Crystal  Space group  System  Functional  Remark  Result
Al3Fe2Cu3Ni  Fmmm  -  ML-HSE  -  estimated energy gap 0.00 eV
Nb2YN  Immm  -  ML-r²SCAN  -  ħω_p (r²SCAN) 4.22 eV
amorphous (SrO)0.691(Al2O3)0.235(HfO2)0.074  -  -  ML-r2SCAN with HSE06's shift  a learned potential made the glass; this method failed a lab check  estimated Eg (Tauc) 4.84 eV
CdZnTe2(001) with a LaGa2 overlayer  -  -  ML-r²SCAN  -  interfacial energy -0.39 J/m2
Mg3Zn4Bi3Pd8  R32  -  ML-r²SCAN  -  estimated energy gap 0.00 eV
CuCrHfS4  P2  -  ML-r2SCAN and HSE06  -  electronic dielectric constant 8.7
Ti2C  I41/amd  (001) surface  an ML model of the study of adsorption in HSE06+D4 (starting from r2SCAN's structures)  -  adsorption energy ΔE_H calculated with HSE06+D4 -1.25 eV
NaCa3Mg2AgAs4  P-3m1  -  ML-r²SCAN  without LO-TO splitting  highest optical phonon frequency at Γ 294 1/cm
zirconium  P63/mmc  dilute Cu impurity  ML-r²SCAN  -  enthalpy of solution from the pure element 0.58 eV
Na3GaP2(121) surface  Ibam  from the bulk band edges  ML-r²SCAN  -  ionization energy 3.26 eV
Cs2MnU3O11  R-3c  -  ML-r2SCAN+U  -  hole mass 4.5 m_e
amorphous SiO2–MgO–TiO2 (85 mol% SiO2, 10 mol% MgO, 5 mol% TiO2)  -  -  ML-r²SCAN  a learned potential made the glass  estimated E_gap (incl. tail states) 3.41 eV
KCuSb  F-43m  (100) surface  ML-GGA-PBEsol  -  work function 2.95 eV
aluminum niobate  Pnc2  Ti(Nb)  ML-r2SCAN with HSE06 band edges  further charges may be stable  (0/1-) thermodynamic transition level above the valence band edge 1.08 eV
Ba2Sm4GeTeO10  P21  temperature: 300  ML-r²SCAN  -  isotope-pure κph at T = 300 K, averaged over directions (BTE, r2SCAN) 1.31 W m-1 K-1
SrV2O6  C222  -  ML-HSE  -  estimated energy gap 4.35 eV